Machine-learning estimates, not calculations

| Compound | Theory | Remark | Result |
|---|---|---|---|
| V (110)/KCl (001) | ML-r2SCAN+rVV10 | this method failed a lab check: a work of adhesion's change between two substrates | reversible work per unit area to separate the interface into two free surfaces 0.43 J/m2 |
| Co2FeAl (110)/AlB2-type YSi2 (10-11) | ML-r2SCAN+rVV10 | - | work per unit area to separate the interface into two free surfaces 2.87 J/m2 |